formula; symmetry; case; theory; remark; result
glassy W–Si–Te (46 at.% W, 22 at.% Si and 32 at.% Te); -; -; ML-r²SCAN+rVV10; a learned potential made the glass; modulus of elasticity 70 GPa
Ag2La2AcI11; P2/m; -; ML-r²SCAN+rVV10; -; me* 2.6 mₑ
BaB2N8; Cm; temperature: 300; ML-r²SCAN; -; r2SCAN-BTE orientationally averaged lattice thermal conductivity at room temperature in the isotopically pure limit 2.8 W/mK
glassy silicon tellurium oxide (Te/(Si+Te) = 0.17); -; -; ML-r²SCAN+rVV10; a learned potential made the glass; mass per unit volume 2.9 g/cc
Ru2CrNb3; P4/mmm; -; ML-r²SCAN; -; bulk elastic modulus 233 GPa
Hg0.125Mg0.875Te/Zn0.125Cd0.25Mg0.625Te on CdTe(001); -; -; ML-HSE06 + spin-orbit coupling; this method failed a lab check; valence band offset ΔEv (positive if lower in Zn0.125Cd0.25Mg0.625Te) -0.1 eV
TiSe/InP (100) metal-semiconductor junction; -; -; ML-r²SCAN with HSE06 band edges; this method failed a lab check; Schottky barrier height for electrons 0.4 eV
IrRhScO6; Im-3m; -; ML-r²SCAN; -; free-carrier plasma frequency 2.0 eV
In0.3125Al0.3125Ga0.375Sb/InAs0.125P0.875 on GaAs0.0625Sb0.9375(001); -; -; ML-HSE06 + spin-orbit coupling; this method failed a lab check; conduction band offset ΔEc (positive if lower in In0.3125Al0.3125Ga0.375Sb) -0.7 eV
Nb7SnOs4Pd3Au3; P-43m; (210) surface; ML-r²SCAN; -; surface energy per unit area 2.1 J m-2
Fm-3m YSe(100) on Fm-3m Li3Sb(110); -; -; ML-r²SCAN+rVV10; this method failed a lab check; W_sep 0.8 J m-2
Al2SiTe; I-42d; Ti_Al defect; ML-HSE; further charges may be stable; acceptor level (1-/0) above Ev 1.3 eV
YInO3–Ba0.5Sr0.5Hf0.75Ti0.25O3 heterointerface, pseudomorphic on SrTiO3(001); -; -; an ML model of a dielectric-dependent hybrid + spin-orbit coupling; this method failed a lab check; conduction band offset ΔEc (positive if lower in YInO3) -0.7 eV
ScBiO3; Pna21; O vacancy diffusion, ion charge: -2, path: the easiest; ML-HSE06 on a learned potential's paths; -; diffusion barrier 0.5 eV
Ga7Cd7Al7PSe29; P-1; (10-1) surface plane; ML-r²SCAN+rVV10; -; ionization energy 5.3 eV
Na2CO3; P63/mmc; -; ML-r²SCAN; -; high-frequency relative permittivity 2.2
Co11Sc3B4; P6/mmm; -; ML-r²SCAN; -; estimated VBM–CBM gap 0.0 eV
Rh3Ta on a ZrO2 substrate; -; -; ML-r²SCAN; a learned potential made the glass; unrelaxed W_sep 2.3 J m-2
glassy In–Sb–Se (3 at.% In, 44 at.% Sb and 53 at.% Se); -; -; ML-r²SCAN; a learned potential made the glass; static dielectric constant 30
Ti12Hg3Ge3N2; I4/mmm; neutral Hg vacancy, Hg-rich; ML-r²SCAN; -; defect formation energy 1.7 eV
MgTiO3 (10−14) (ilmenite type) covered by TiAl (101); -; -; ML-r²SCAN+rVV10 with HSE06 band edges; -; Schottky barrier height for electrons 0.8 eV
MnHf3Sb5; P63/mcm; -; ML-r²SCAN+rVV10; -; bulk elastic modulus 90 GPa
Cr3CAs; Cmcm; (111) surface; ML-r²SCAN; -; surface energy per unit area 1.4 J m-2
Nb2Sc9HfC12; Fmm2; -; ML-GGA-PBEsol; -; shear elastic modulus 130 GPa